Estimates, from a fitted model

# ML-estimated band gap energy [electron-volts]; ML-estimated bulk modulus [GPa]; ML-estimated elastic modulus E [GPa]
Nd0.5Sm0.5ScO3: 5.3 170 220
Na2In2PtSe6: 1.7 28 32
V3Na6Sb5Se9: 0.9 29 32
Na0.4Rb1.6Si2S5: 3.8 18 24
W3C6O6Cl11: 1.9 12 19
Gd1.8Zr2B0.2O7: 5.1 170 220
NdIrSeSO: 1.0 100 110
TlSb3Bi2S8: 1.3 33 42
InZnRbTe3: 1.8 18 28
Ti0.5Ge0.5O2: 3.5 220 260
ZnNdAsS: 1.4 71 100
Gd0.6Dy0.4VO4: 3.6 120 130
Ag3Nb2K3Se8: 1.9 18 24
Ag3Ga2Cd4ErSe10: 1.6 50 45
RhCsS2: 1.4 50 70
LaAl0.96Ga0.04O3: 5.7 190 270
Li2.99Na0.01N: 2.2 47 80
FeCs2Ge3Se8: 1.8 20 27
Co2Ge3O8: 3.2 170 190
NaAl0.05In0.95Se2: 2.7 38 52
TiSi2SeO5: 2.1 52 90
Cr0.1Cs0.9Au: 1.6 18 19
Ca2ZnO2Br2 (I4/mmm): 4.3 46 68
TbSbTeO2: 1.0 67 80